Task: estimate the ML-r2SCAN with HSE06 band edges result for a missing Li atom in Li4Pt3TiO8 (C2/m) (remark: further charges may be stable).
Answer: acceptor ionization energy (0/-1) 0.37 eV

Q: What does ML-DFT-r2SCAN give for Ca9SiSb2N2 (P-3m1)?
A: The shear elastic modulus is 37.8 GPa.

Task: estimate the ML-r2SCAN+rVV10 with HSE06 band edges result for cubic Ar (111)/mullite-type Bi2Al4O9 (010).
Answer: valence-band edge of Ar above that of Bi2Al4O9 -4.57 eV

Task: estimate the ML-r2SCAN with HSE06 band edges result for Fe on N's site in C11H12Cl3NO3 (P-1) (in the growth that favours it most) (remark: further charges may be stable).
Answer: defect formation energy E^f for a mid-gap Fermi level 2.50 eV

Task: estimate the ML-HSE06 + spin-orbit coupling result for the GaAs1−xSbx (x = 0.6875)–GaAs1−xSbx (x = 0.8125) heterointerface, (001) orientation, at the in-plane lattice constant of GaSb (remark: this method failed a lab check).
Answer: conduction-band edge of GaAs0.1875Sb0.8125 above that of GaAs0.3125Sb0.6875 0.11 eV

Q: What does ML-r2SCAN+rVV10 give for a neutral missing S atom in ordered Cd0.5Zn0.5S (Cm) (S-rich)?
A: The ΔEf is 2.95 eV.

Task: estimate the ML-DFT-r2SCAN result for ScCo on diamond(001).
Answer: interface energy 3.01 J/m²

Task: estimate the ML-r2SCAN with hybrid band edges result for Zr0.6Y0.4O1.8/1L-MoTe2 (remark: a learned potential made the glass; this method failed a lab check).
Answer: conduction band offset (Zr0.6Y0.4O1.8 relative to MoTe2) 2.08 eV

Task: estimate the ML-r2SCAN with HSE06 band edges result for LaRh2 on SiGe(001) (remark: this method failed a lab check).
Answer: n-type SBH 0.60 eV

Q: What does ML-r2SCAN+rVV10 with HSE06 band edges give for Fm-3m TbAs(100) on I-4 ZnGa2Se4(100) (remark: this method failed a lab check; 4f levels left out)?
A: The n-type SBH is 0.44 eV.

Task: estimate the ML-DFT-r2SCAN result for a-Ge0.49Y0.28Ga0.23O1.52N0.15 (remark: a learned potential made the glass).
Answer: formation energy -2.44 eV atom⁻¹

Q: What does ML-r2SCAN with HSE06 band edges give for YCu2 on InGaP2 (001) (remark: this method failed a lab check)?
A: The n-type SBH is 0.51 eV.

Q: What does ML-r2SCAN with HSE06 band edges give for a Sr antisite on the Zn site in SrZn2(AsO4)2 (P2_1/c) (remark: further charges may be stable)?
A: The (+1/0) level relative to the valence band maximum is 1.10 eV.

Task: estimate the ML-r2SCAN+rVV10 result for a-La2O3–In2O3 (52 mol% La2O3, 48 mol% In2O3) (remark: a learned potential made the glass).
Answer: formation energy -2.79 eV atom⁻¹

Q: What does ML-DFT-r2SCAN give for CsCrWO4(AsO4) (P3)?
A: The optical dielectric constant calculated with r2SCAN is 3.21.

Task: estimate the ML-r2SCAN+rVV10 result for a-Si0.68Zr0.19Y0.13O0.83N0.74 (remark: a learned potential made the glass).
Answer: Young modulus 139 GPa

Q: What does ML-r2SCAN+rVV10 give for a neutral missing Te atom in KBa3AsTe2 (Cc) (Te-rich)?
A: The ΔEf is 4.53 eV.

Q: What does ML-r2SCAN+rVV10 give for AlIn3Hf2Se10(1 1 2) surface (C2/m)?
A: The ionization potential is 5.98 eV.

Q: What does ML-DD-RSH-CAM give for Ga on Sn's site in ZnSnSb2 (I-42d) (remark: further charges may be stable)?
A: The acceptor ionization energy (0/-1) is 0.00 eV.

Task: estimate the ML-DFT-HSE06 result for GdYCu2O2S2 (P4mm).
Answer: electronic contribution to the dielectric constant 6.06

Task: estimate the ML-DFT-r2SCAN result for SrCa2Ni9O12 (P4/mmm).
Answer: shear elastic modulus 89 GPa

Task: estimate the ML-r2SCAN+rVV10 result for Ca6Se5O (C2/m) (remark: without LO-TO splitting).
Answer: highest-frequency Γ mode without LO–TO splitting 335 cm^-1

Q: What does ML-r2SCAN+rVV10 give for a-W6Ge47Sb17S30 (at.%) (remark: a learned potential made the glass)?
A: The Young modulus is 47.4 GPa.

Q: What does an ML model of a dielectric-dependent hybrid + spin-orbit coupling give for β-Al0.75In0.5Ga0.75O3/β-Al1.5Ga0.5O3 on β-Al0.75Ga1.25O3(001) (remark: this method failed a lab check)?
A: The valence-band edge of β-Al0.75In0.5Ga0.75O3 above that of β-Al1.5Ga0.5O3 is 0.53 eV.